Q: What does ML-r2SCAN with HSE06 band edges give for the YC2/Si(111) metal-semiconductor junction, with Se segregated at the interface (remark: this method failed a lab check)?
A: The electron barrier is 0.4 eV.

Q: What does ML-r2SCAN with HSE06 band edges give for the NiSi/H-terminated diamond(110) metal-semiconductor junction (remark: this method failed a lab check)?
A: The electron barrier is 4.9 eV.

Task: estimate the ML-r2SCAN with HSE06 band edges result for the ErPt3/SiGe(110) metal-semiconductor junction (remark: this method failed a lab check; 4f levels left out).
Answer: electron barrier 0.8 eV

Task: estimate the ML-r2SCAN with HSE06 band edges result for the LaPd5/4H-SiC(000-1) metal-semiconductor junction (remark: this method failed a lab check).
Answer: electron barrier 1.3 eV